Approximate values from a learned model for materials that may not exist (not simulated directly).

At the ML-DFT-r2SCAN level, Ba12SrCa3Ru8Se36 [P-3m1] shows an effective mass of holes of 2.18 mₑ.